# Surrogate-model predictions (not calculations)

At the ML-RPBE level, orthorhombic ScIr₅(131) in No. 65 shows a RPBE adsorption energy of CO of -2.12 eV.
According to ML-r2SCAN, a dilute Zn solute in Sn in I41/amd has a heat of solution ΔH_sol from the pure element of 0.35 eV.
According to ML-r2SCAN, trigonal RbBaScF₆ in No. 163 has a hole mass of 22.3 m0.
According to ML-r2SCAN with HSE06 band edges, selenium on the phosphorus site in rhombohedral CdGa₄P₄Se in No. 160 (under the most favorable growth conditions for the defect) (remark: further charges may be stable) has a ΔHf (EF = E_VBM + Eg/2) of 0.28 eV.